Surrogate-model predictions

## 3C-SiC, As_C-V_C pair [0]
ML-r2SCAN results
migration barrier: 4.6 eV

## SiO2 (P3221), interstitial Al atoms [-1], α-quartz
surrogate r2SCAN results
diffusion barrier: 1.24 eV

## Si2N2O (Cmc21), Pt_i^+2, orthorhombic
ML-predicted r2SCAN results
kinetic barrier to long-range diffusion: 0.87 eV

## Sc2O3 (Ia-3), Mn_int, q = +4, bixbyite
ML-estimated HSE06 results
hopping barrier for long-range diffusion: 1.85 eV

## zinc-blende ZnTe, H interstitial, q = -1
ML-r2SCAN results
migration barrier: 0.85 eV

## InP (F-43m), interstitial carbon diffusion, zinc-blende, charge +4
estimated HSE06 results
kinetic barrier to long-range diffusion: 1.8 eV

## AlN, As_N-V_N pair [-1], wurtzite
estimated r2SCAN results
migration barrier: 4.95 eV

## tetragonal ZrO2, Cr interstitial [0]
estimated HSE06 results
kinetic barrier to long-range diffusion: 2.13 eV

## Si, +2 state of Pd on interstitial sites, diamond-cubic
ML-estimated r2SCAN results
migration barrier: 0.68 eV